ML estimates for known or invented materials.

| compound | method | result |
|---|---|---|
| sodium lutetium sulfide (10-14) [R-3m] on top of lanthanum stannate (100) [Fd-3m] | ML-r2SCAN+rVV10 with HSE06 band edges | valence-band edge of NaLuS2 above that of La2Sn2O7 1.67 eV |
| P63mc CdS(10-10) on P-3m1 TiS2(0001) | ML-r2SCAN+rVV10 with HSE06 band edges | valence-band edge of CdS above that of TiS2 -0.39 eV |
| Cu2SiSe3(010) [Cc] on top of silica(100) [I-42d] | ML-r2SCAN+rVV10 with HSE06 band edges | valence-band edge of Cu2SiSe3 above that of SiO2 4.27 eV |
| KAs(001) [P212121] on top of indium phosphide (110) [F-43m] | ML-r2SCAN+rVV10 with HSE06 band edges | valence-band edge of KAs above that of InP 1.26 eV |